Crystal  Theory  Remark  Electron barrier [eV]
P63/mmc Dy(10-10) on Pna21 ZnCl2(010)  ML-r2SCAN+rVV10 with HSE06 band edges  this method failed a lab check; 4f levels left out  0.98
P4/mmm MnPt(110) on P-3m1 BaMg2P2(0001), fit 2  ML-r2SCAN+rVV10 with HSE06 band edges  this method failed a lab check  0.34
P63/mmc Mg(10-10) on I41/amd CaCrO4(100)  ML-r2SCAN+rVV10 with HSE06 band edges  this method failed a lab check  0.19
CuAl(001) (C2/m) on a GaN(110) (F-43m) substrate  ML-r2SCAN+rVV10 with HSE06 band edges  this method failed a lab check  0.85
VN(100) (Fm-3m) on a ZnP2(001) (P4_32_12) substrate  ML-r2SCAN+rVV10 with HSE06 band edges  this method failed a lab check  0.89
Pd4Se(100) (P-42_1c) on a BaSnF6(11-20) (R-3) substrate  ML-r2SCAN+rVV10 with HSE06 band edges  this method failed a lab check  1.40
Fd-3m HfW2(100) on Pnnm PtO2(100)  ML-r2SCAN+rVV10 with HSE06 band edges  this method failed a lab check  0.87
LaTe(100) (Fm-3m) on an InP(100) (F-43m) substrate  ML-r2SCAN+rVV10 with HSE06 band edges  this method failed a lab check  0.11